Estimates, from a fitted model

Each compound, then its ML-estimated energy of formation [eV/atom]
N2OTi2 = -2.1
ScTlO3 = -2.4
NdRbCs2Cl6 = -2.5
TeS2 = 0.00
FeCo0.0728C0.8372 = 0.06
NdCoBi6O12 = -1.6
Mo0.6Pt1.4 = -0.26
ordered Mg0.2Zn0.8 = -0.08
Sc2Au = -0.69
GaFe3Pt = -0.27
Co3P5Mo8Sb = -0.46
Cs3BiTeI4 = -1.2
LuNi3 = -0.41
GdSeCl = -2.3
Mg2Ge2C = -0.07
mercury(II) phosphide (Hg3P2) = 0.01
SrCr2 = 0.24
cubic Ca0.99Sb0.01O [Fm-3m] = -3.3
cubic cobalt(III) oxide (Co2O3) [Ia-3] = -1.3
PbAs2O7 = -1.3
Ce7Al10 = -0.50
Ca0.05Sr0.95H2 = -0.62
MnBi0.2Sb1.8Te4 = -0.25
TbNd2Ir2ClO8 = -2.5
Yb3Ge4 = -0.73
Zr2CN4 = -1.2
O3Te2 = -1.0
FeMoBr6 = -0.74
MnBa2F12 = -2.8
Ca4Al6SeO16 = -3.2
MgH4(BrO)2 = -1.4